Machine-learning estimates, not calculations

Within surrogate r2SCAN+rVV10, the interface between Ag (111) and ScN (001) (rock salt type) (remark: this method failed its lab check) is found to have a work of separation of 1 J m-2.

Within surrogate r2SCAN+rVV10, fcc Co (111) deposited on L21 Co2FeAl (111) is found to have a work of separation of 4.44 J m-2.

Within surrogate r2SCAN+rVV10, orthorhombic ScSi (010) deposited on cubic YMg (110) is found to have a work of separation of 1.8 J m-2.

Within surrogate r2SCAN+rVV10, cubic BaSnO3 (100) deposited on tetragonal NiF2 (100) is found to have a work of separation of 0.86 J m-2.

Within surrogate r2SCAN+rVV10, Ce(111) on Pd-ended PdCoO2(0001) (delafossite structure) (remark: this method has passed no lab check, and failed one on pairs that react) is found to have a work of separation of 4.84 J m-2.

Within surrogate r2SCAN+rVV10, I4/mcm CoSn2(100) on P63/mmc Ti2GaN(0001) is found to have a work of separation of 3.02 J m-2.

Within surrogate r2SCAN+rVV10, orthorhombic ScSi (010) deposited on tetragonal Sr2ZnN2 (001) (remark: this method failed a lab check: work of separation) is found to have a work of separation of 2.61 J m-2.

Within surrogate r2SCAN+rVV10, tetragonal V3B2 (100) deposited on tetragonal AlInAs2 (100) [zincblende (110)] (remark: this method failed a lab check: work of separation) is found to have a work of separation of 3.21 J m-2.

Within surrogate r2SCAN+rVV10, Cmcm FeAl6(111) on R-3c Al2O3(01-12) (remark: this method failed a lab check: work of separation) is found to have a work of separation of 1.62 J m-2.

P63/mmc YSF(10-10) on Fm-3m RbH(100) was studied in surrogate r2SCAN+rVV10, where its work of separation equals 0.44 J m-2.

L12 NbRh3 (111) deposited on tetragonal TiH2 (101) was studied in surrogate r2SCAN+rVV10, where its work of separation equals 3.43 J m-2.

tetragonal Zr3GeO8 (001) deposited on ε-ZnO2H2 (101) was studied in surrogate r2SCAN+rVV10, where its work of separation equals 0.92 J m-2.

the interface between CuAu (101) and Ga2O3 (11−20) (corundum structure) was studied in surrogate r2SCAN+rVV10 (remark: this method failed a lab check: a work of adhesion's change between two substrates), where its work of separation equals 1.34 J m-2.

tetragonal TiAl (101) deposited on monoclinic Ga2O3 (100) was studied in surrogate r2SCAN+rVV10 (remark: this method failed a lab check: work of separation), where its work of separation equals 1.41 J m-2.

Within surrogate r2SCAN+rVV10, trigonal SrMg2Bi2 (10-11) deposited on monoclinic AlNbO4 (20-1) is found to have a work of separation of 0.59 J m-2.

Within surrogate r2SCAN+rVV10, hexagonal YB2 (11-20) deposited on tetragonal BaSrTi2O6 (110) [perovskite (100)] (remark: this method failed a lab check: work of separation) is found to have a work of separation of 1.78 J m-2.

orthorhombic Nb2B3 (010) deposited on cubic Li2S (111) was studied in surrogate r2SCAN+rVV10 (remark: this method failed a lab check: work of separation), where its work of separation equals 1.44 J m-2.

Within surrogate r2SCAN+rVV10, Fdd2 Y3Ge5(010) on R-3m MgB9N(01-15) (remark: this method failed a lab check: work of separation) is found to have a work of separation of 2.84 J m-2.

Within surrogate r2SCAN+rVV10, hexagonal Cd (0001) deposited on β-Mg2V2O7 (001) (remark: this method failed a lab check: work of separation) is found to have a work of separation of 0.49 J m-2.

tetragonal Ta4N5 (001) deposited on cubic Mo3Ga (100) was studied in surrogate r2SCAN+rVV10, where its work of separation equals 3.58 J m-2.

Within surrogate r2SCAN+rVV10, P42/nmc Nb4O5(201) on R-3m RbTmO2(0001) (remark: this method failed a lab check: work of separation) is found to have a work of separation of 0.35 J m-2.

Within surrogate r2SCAN+rVV10, cubic CdF2 (111) deposited on cubic NaF (100) is found to have a work of separation of 0.46 J m-2.

Within surrogate r2SCAN+rVV10, P4/mmm TaRu(110) on Fm-3m TiN(100) is found to have a work of separation of 3.06 J m-2.

hexagonal Ti (0001) deposited on orthorhombic CaAg (001) was studied in surrogate r2SCAN+rVV10, where its work of separation equals 2.26 J m-2.

the interface between Os (0001) and OsO2 (101) (rutile type) was studied in surrogate r2SCAN+rVV10 (remark: this method has passed no lab check, and failed one on pairs that react), where its work of separation equals 3.18 J m-2.

Within surrogate r2SCAN+rVV10, cubic SrHg (110) deposited on C15 YPt2 (110) is found to have a work of separation of 2.42 J m-2.

Within surrogate r2SCAN+rVV10, P-4m2 Si3Ge(110) [diamond structure (100)] on F-43m BeS(100) is found to have a work of separation of 0.98 J m-2.

Within surrogate r2SCAN+rVV10, rock-salt TbAs (100) deposited on cubic MgPd (100) is found to have a work of separation of 1.97 J m-2.

Within surrogate r2SCAN+rVV10, R-3m Bi(0001) on R-3m SnSb2Te4(0001) (remark: this method failed a lab check: work of separation) is found to have a work of separation of 0.4 J m-2.

orthorhombic Nb2B3 (010) deposited on tetragonal SnO2 (110) was studied in surrogate r2SCAN+rVV10 (remark: this method failed a lab check: work of separation), where its work of separation equals 3.16 J m-2.

Within surrogate r2SCAN+rVV10, hexagonal CrSb (10-10) deposited on cubic ZrN (100) is found to have a work of separation of 1.48 J m-2.

Within surrogate r2SCAN+rVV10, TaN (10-10) [P-6m2] deposited on cubic GeTe (100) (remark: this method failed a lab check: work of separation) is found to have a work of separation of 0.97 J m-2.